Estimated by a model fitted to DFT

Si, palladium–gold defect pair (Pd_Si–Au_Si) by ML-predicted HSE → binding energy (positive if they attract) (Au_Si(-1) + Pd_Si(0) → Au_Si–Pd_Si(-1)) 1.59 eV
theta-Al₂O₃, nitrogen–silver defect pair (N_O–Ag_Al) by estimated HSE → binding energy (positive if they attract) (between neutral defects) 1.82 eV
cubic Sc2O3 (Ia-3), Y on Sc's site next to Zr on Sc's site by ML-HSE → binding energy (positive if they attract) (Y_Sc(0) + Zr_Sc(-1) → Y_Sc–Zr_Sc(-1)) 0.2 eV
GaN, nickel–aluminum defect pair (Ni_Ga–Al_Ga) by estimated HSE → binding energy (positive if they attract) (Al_Ga(0) + Ni_Ga(+1) → Al_Ga–Ni_Ga(+1)) -0.08 eV
zinc-blende ZnSe (F-43m), Ge on Zn's site next to interstitial F by ML-estimated HSE → binding energy (positive if they attract) (Ge_Zn(+2) + F_i(-1) → Ge_Zn–F_i(+1)) 1 eV
2H-MoS2 (P63/mmc), Ge on Mo's site next to a vacancy of Mo by surrogate HSE → binding energy (positive if they attract) (between neutral defects) 0.82 eV
4H-SiC (P63mc), In on Si's site next to interstitial vanadium (V, which isn't a vacancy) by ML-estimated HSE → binding energy (positive if they attract) (between neutral defects) 2.85 eV
zinc-blende GaP (F-43m), Ba on Ga's site next to C on P's site by surrogate HSE → binding energy (positive if they attract) (Ba_Ga(0) + C_P(-1) → Ba_Ga–C_P(-1)) 0.58 eV
beta-Si₃N₄, calcium–arsenic defect pair (Ca_Si–As_Si) by estimated HSE → binding energy (positive if they attract) (As_Si(+1) + Ca_Si(-2) → As_Si–Ca_Si(-1)) 1.48 eV
cubic BAs (F4̄3m, no. 216), vacancy–magnesium defect pair (V_As–Mg_B) by ML-HSE → binding energy (positive if they attract) (Mg_B(-1) + v_As(+1) → Mg_B–v_As(0)) 2.26 eV
Ge, indium–chlorine defect pair (In_Ge–Cl_Ge) by ML-predicted HSE → binding energy (positive if they attract) (between neutral defects) 1.84 eV
cubic diamond (C), hydrogen–chlorine defect pair (Hᵢ–Clᵢ) by ML-HSE → binding energy (positive if they attract) (Fermi level at mid-gap) 2.73 eV